Predictions of a model fitted to DFT for possibly hypothetical materials (not calculations).

* CaAt2·H2O [Pnma]: ML-r2SCAN total (electronic + ionic) dielectric constant 9.6
* BiIr2Ag [P4/mmm]: ML-r2SCAN ΔE_f 0.26 eV atom⁻¹
* BaCo2TiO6 [P-1], (011) surface: an ML model of the study of adsorption in HSE06 (starting from r2SCAN's structures) DFT-HSE06 adsorption energy of atomic fluorine 0.56 eV
* R-3m KNdS2(10-14) on Fm-3m Cu(100), fit 3: ML-r2SCAN+rVV10 (remark: this method failed a lab check) work of separation W_sep 1.21 J/m^2
* CaCr2O4 [Pnma], (121) surface: ML-r2SCAN+U ionization energy 4.44 eV
* CuPd2Sr6 [C2/m], (0 0 1) facet: ML-r2SCAN+rVV10 E_surf 0.42 J/m^2
* a-Ga–Ge–As–Se (23 at.% Ga, 4 at.% Ge, 22 at.% As and 51 at.% Se): ML-r2SCAN+D3 (remark: a learned potential made the glass) estimated electronic band gap ignoring tail states 1.71 eV
* CaKP3O9 [Pnma]: ML-r2SCAN total (electronic + ionic) dielectric constant 5.58
* Er2SiO4S [Cmce]: ML-r2SCAN G 70 GPa
* Mo2CaO7 [P21]: ML-r2SCAN (remark: without LO-TO splitting) top zone-centre optical mode 999 1/cm
* InxGa1−xAs (x = 0.875)/In0.1875Ga0.8125As0.1875Sb0.8125 heterojunction grown on In0.625Al0.375As(001): ML-HSE06+SOC (remark: this method failed a lab check) valence band offset ΔE_v (positive if lower in In0.1875Ga0.8125As0.1875Sb0.8125) -0.63 eV
* Ge5C4O [R-3m], (10-110) facet: ML-r2SCAN WF 5.04 eV
* amorphous Ge30Ta40S30: ML-r2SCAN+rVV10 (remark: a learned potential made the glass) formation energy E_f -0.43 eV atom⁻¹
* Pb3PtTc2Na24O24 [P4/n]: ML-HSE06 clamped-ion dielectric permittivity ε(∞) 3.29
* KAl2GeAs [P21/c]: ML-r2SCAN+rVV10 effective mass of a hole (m*_h) 0.51 m_0
* V2AgTe4 [Fd-3m], (1 1 1) facet: ML-r2SCAN E_surf 0.49 J/m^2